# Properties predicted by machine learning

LiPbAt3 [P3m1, no. 156], hydrogen in an interstitial position by an ML model of the study of a defect (r²SCAN+rVV10, against HSE06's band edges, with one trapped carrier's self-interaction removed) (remark: further charges may be stable) -> defect's formation energy in mid-gap, under the growth that favours it 1.73 eV
CsSmSnO4 [P212121], Cs on Sm's site, in the growth that favours it most by ML-r²SCAN+rVV10 with HSE06 band edges (remark: further charges may be stable) -> formation energy with Fermi level in mid gap 2.24 eV
Sn3O4 [P2_1/c, no. 14], antimony incorporated on the tin sublattice by an ML model of the study of a defect (r²SCAN+rVV10, against HSE06's band edges) (remark: further charges may be stable) -> defect's formation energy in mid-gap, under the growth that favours it 0.44 eV
Ag2ZnSiSe2S2 [C2, no. 5], strontium incorporated on the silver sublattice by an ML model of the study of a defect (r²SCAN, against HSE06's band edges) (remark: further charges may be stable) -> defect's formation energy in mid-gap, under the growth that favours it 1.54 eV
Zr8O8TeSe3S4 [P4mm, no. 99], hydrogen in an interstitial position by an ML model of the study of a defect (r²SCAN+rVV10, against HSE06's band edges) (remark: further charges may be stable) -> defect's formation energy in mid-gap, under the growth that favours it 1.12 eV
SnBCP [P3m1, no. 156], hydrogen in an interstitial position by an ML model of the study of a defect (r²SCAN, against HSE06's band edges) (remark: further charges may be stable) -> defect's formation energy in mid-gap, under the growth that favours it 1.76 eV
LiAl7CdIn3P11 [R3m, no. 160], phosphorus vacancy, growth conditions most conducive to defect formation by ML-r²SCAN with HSE06 band edges (remark: further charges may be stable) -> formation energy with Fermi level in mid gap 2.13 eV
La(SeO3)2 [P2], interstitial Sb by an ML model of the study of a defect (r²SCAN, against HSE06's band edges, with one trapped carrier's self-interaction removed) (remark: further charges may be stable) -> defect's formation energy in mid-gap, under the growth that favours it 3.00 eV
HfSnS3 [Pnma], V on Hf's site by an ML model of the study of a defect (r²SCAN, against HSE06's band edges, with one trapped carrier's self-interaction removed) (remark: further charges may be stable) -> defect's formation energy in mid-gap, under the growth that favours it 0.48 eV
CaAgAsO4 [Cmcm, no. 63], oxygen antisite on the arsenic site, growth conditions most conducive to defect formation by ML-r²SCAN with HSE06 band edges (remark: further charges may be stable) -> formation energy with Fermi level in mid gap 5.53 eV
MgCl2 [P6_3/m, no. 176], hydrogen in an interstitial position by an ML model of the study of a defect (r²SCAN+rVV10, against HSE06's band edges) (remark: further charges may be stable) -> defect's formation energy in mid-gap, under the growth that favours it 2.41 eV
C14H9BrOS [P21], Cl on S's site, in the growth that favours it most by ML-r²SCAN with HSE06 band edges (remark: further charges may be stable) -> formation energy with Fermi level in mid gap 1.79 eV